# Properties predicted by machine learning (not first-principles results)

Im-3m Mo(100) on F-43m BAs(110) by ML-r2SCAN+rVV10 (remark: this method failed a lab check) => W_sep 3.41 J/m²
vanadium disilicide deposited on gallium antimonide (110) by ML-DFT (r2SCAN) => γ_int 1.57 J/m²
monoclinic ordered Sc0.125Al0.875N (Cm, monoclinic), nitrogen self-interstitial by ML-hybrid DFT (HSE06) (remark: further charges may be stable) => (0/-) level relative to the valence band maximum 2.78 eV
AuCrGeSe3 (P1) by ML-DFT (r2SCAN) => predicted energy gap 0.43 eV
hexagonal Rh4AuSb12 (P-6m2, hexagonal) by ML-DFT (r2SCAN) => bulk modulus 101 GPa
tetragonal Ti2Ga5Ge (P42/nnm, tetragonal) by ML-DFT (r2SCAN) => bulk modulus 112 GPa
MnTe (C2/m) by ML-r2SCAN and r2SCAN+rVV10 => ion-clamped dielectric constant 8.7
cubic K3GdCl6 (Fm-3m, cubic) by ML-hybrid DFT (HSE06) => predicted energy gap 6.39 eV
tetragonal ordered SrSe0.75S0.25 (P4/mmm, tetragonal) by ML-HSEsol => predicted energy gap 3.09 eV
glassy Ba-Al-B-O-N (cation ratio Ba:Al:B = 50:27:23, N/(N+O) = 0.71) by ML-DFT (r2SCAN) (remark: a learned potential made the glass) => static dielectric constant ε0 13.9
amorphous Fe70Co21P7W2 by ML-DFT (r2SCAN) (remark: a learned potential made the glass; the modulus is about 15% above a fully relaxed glass's) => tensile modulus 154 GPa
ThRhSn (P-62m), neutral Th vacancy, Th-rich by ML-DFT (r2SCAN) => defect formation enthalpy ΔHf 3.28 eV
amorphous Si93Zr7 oxynitride with 41% N by ML-DFT (r2SCAN) (remark: a learned potential made the glass) => static dielectric constant ε0 6.54
monoclinic FePd2 (310) surface (Cm, monoclinic) by ML-r2SCAN+rVV10 => surface energy γ 1.96 J/m²
tetragonal Ti2VIn (212) surface (P4/mmm, tetragonal) by ML-DFT (r2SCAN) => surface energy γ 1.86 J/m²
triclinic NaGdP2S6 (P-1, triclinic) by ML-DFT (r2SCAN) => hole effective mass mh* 2.16 m₀